Neural-network predictions for possibly hypothetical materials (not first-principles results).

ML-r2SCAN meta-GGA predicts that the (111) facet of cubic LuMn3 (space group Pm-3m, no. 221) has a work function of 3.67 eV.

ML-r2SCAN meta-GGA gives rhombohedral ordered Ba0.75Ca0.25PtO3 (space group R3m, no. 160) an electronic dielectric constant of 5.37.

ML-r2SCAN meta-GGA gives the crystalline Ir3Ru–amorphous Al2O3 interface, with 4.5 interfacial O atoms per nm² (remark: a learned potential made the glass) a work per unit area to separate the interface without relaxation of 1.45 J/m².

ML-r2SCAN meta-GGA predicts that monoclinic Li5N5V2 (space group C2/m, no. 12) has an electron band mass of 1.33 m_0.

ML-r2SCAN meta-GGA gives the (100) surface of LiMgP (space group F-43m) an IP of 4.14 eV.

ML-HSE06+SOC predicts that the InGaAs (In content 43.75%)–AlAsSb (Sb content 87.5%) heterointerface (substrate: InAs(001)) (remark: this method failed a lab check) has a hole barrier from In0.4375Ga0.5625As into AlAs0.125Sb0.875 of 0.06 eV.

ML-r2SCAN+rVV10 gives monolayer TiS3 on Mo(111) an energy per unit area to separate the interface into unrelaxed slabs of 5.39 J/m².

ML-r2SCAN+rVV10 gives the (100) facet of cubic LaRbSeTe (space group F-43m, no. 216) an IP of 4.59 eV.